- La4ZnGaGe2 [P3m1, #156]: ML-r²SCAN mean sound speed 2.43 km/s
- Ag2CdSiS4 [Pmn2_1, #31], at T = 300 K: ML-r²SCAN Cv-weighted anharmonic phonon linewidth as % of frequency 5.13
- In3Sn6Pd4Au [C2/m, #12]: ML-r2SCAN+rVV10 modulus of elasticity 68 GPa
- Li2ZnGeTe2Se2(100) slab [C2, #5], from the bulk band edges: ML-HSE electron affinity χ 3.81 eV
- Y2CuGe4Ru [P3m1, #156]: ML-r²SCAN bulk modulus B 102 GPa
- Sc2Ga3Al [Fmmm, #69]: ML-r²SCAN C11 177 GPa
- Sc6Au5Zn [Cmmm, #65]: ML-r²SCAN absorption cross section per unit volume of a small sphere in water from 400 to 700 nm 24.1 μm²/μm³
- CsClO2 [Cm, #8]: ML-r2SCAN with spin–orbit coupling bandgap (r2SCAN, SOC included) 3.51 eV
- PrCuCd [P-62m, #189]: ML-r²SCAN resistivity–mean free path product (ρλ) 15.5 ×10⁻¹⁶ Ω m²
- BiVCo [Amm2, #38]: ML-r²SCAN C13 35 GPa
- Al2Ge2W4O15 [R-3c], Mn on Ge's site, in the growth that favours it most: ML-r2SCAN with HSE06 band edges (remark: further charges may be stable) ΔEf(q = 0) with the Fermi energy at the VBM 0.62 eV
- Rb6STe2 [P-3m1, #164]: ML-r2SCAN+rVV10 constant-volume specific heat capacity at 298 K 0.272 J/g·K